Calculated results with some random noise added

Crystal & Space group & Case & Functional & Remark & Binding energy (positive if they attract) (Ta_Hf(-3) + Y_Hf(-1) → Ta_Hf–Y_Hf(-4)) [eV] \\
\hline
HfO2 & Pca21 & Ta on Hf's site next to Y on Hf's site & approximate DFT-HSE06 & some electrons of Ta_Hf–Y_Hf(-4) may be the host's own; some electrons of Ta_Hf(-3) may be the host's own & -0.2 \\